Estimates, from a fitted model

ML-estimated band gap [electronvolts]:
Rb0.96Be2Ag0.04P3O10 (C2/c): 6.6
Gd$_{2}$AlFeO$_{6}$: 2.7
Sb$_{4}$Eu$_{3}$O$_{9}$: 1.7
Pb$_{0.7}$Sr$_{1.3}$Sb$_{2}$Se$_{3}$O$_{2}$: 1.3
K$_{2}$Pd$_{0.8}$Pt$_{0.2}$C$_{2}$: 2.3
In$_{3}$TlTe$_{5}$: 1.1
MnC₂(ON)₂: 4.6
Pd0.5Te0.5Cl2: 1.7
LaCsSe$_{4}$: 1.8
LiAg3MoTe4: 1.2
Gd2Ga4O9: 4.8
VSb24O41: 2.8
Eu$_{0.32}$Ba$_{0.68}$O: 2.0
Hg3BiS4Br: 2.1
Na$_{2}$K$_{0.98}$Cs$_{0.02}$Sb (No. 225): 1.1
Na$_{2}$CdCBr$_{8}$: 4.0
rubidium hexachlorohafnate (Rb$_{2}$HfCl$_{6}$): 5.3
Sn$_{6}$S$_{2}$Bi$_{6}$Te$_{12}$Se: 0.38
RbCr$_{6}$C$_{11}$N$_{21}$: 2.3
Ag$_{2.9}$Na$_{0.1}$Sb$_{5}$O$_{14}$: 2.7
SrNb2As2O11 (R-3m): 3.3
Gd$_{3}$Mg$_{3}$B$_{5}$O$_{15}$ (No. 186): 6.6
BaTaPO$_{2}$: 1.1
Cu$_{1.85}$Zn$_{0.66}$Cd$_{0.44}$Sn$_{0.8}$Si$_{0.2}$S$_{4.1}$: 1.6